Estimates, from a fitted model

# ML-estimated formation enthalpy [eV/atom]; ML-estimated characteristic Debye temperature [K]; ML-estimated elastic modulus E [GPa]; ML-estimated volume per atom [Å^3]
CoIn5Lu -0.29 242 102 21.6
Hg3I6S2Zr -0.65 113 21.8 34.6
Ag2As 0.04 202 64 18.50
CuI2O7Pd -0.50 244 53 14.69
H3Zr5 -0.43 312 110 15.22
GaOBr -1.71 230 46.3 20.9
Ca3Sn -0.57 268 47.8 33.2
LaNi (Pm-3m) -0.26 172 39.1 22.9
LaSI -2.22 189 46.6 32.1
As4FePSn2Zn2 -0.22 279 94 21.5
Ni3Hg2Te3O14 -1.10 350 142 11.75
Cl6I9Rb3Y2 -1.54 112 13.7 39.6
DyRhS5TbTl -1.49 238 81 22.0
Ni2Se (Fd-3m, No. 227) -0.25 306 111 13.66
RbMnS4 -0.82 202 24.5 26.3
ScTb -0.10 219 65 28.3
KNa3O2 -1.40 430 63 15.70
K3WSe3N -0.95 154 19.7 29.6
HfO4Pb -2.37 350 163 12.51
Fe4GeO8 -1.73 556 181 11.00
NiAu3 0.04 196 105 15.36
AuHf -0.59 251 187 19.07
CuEuS2 (I-42d, No. 122) -1.47 264 76 20.1
Br3Sc -1.99 165 25.9 30.5
GeLi3 -0.36 428 58 15.81
CaGa12O19 -2.33 571 216 10.28
Ge3Li -0.12 320 75 19.22
ClH4O4P -1.42 319 27.1 11.59
Mn3P2 -0.56 433 172 13.02
Al4Hf (Imma, No. 74) -0.32 433 171 17.15
Ge3H9N (P-1, No. 2) 0.03 235 17.4 12.63
AlDyRh4 -0.67 325 192 16.20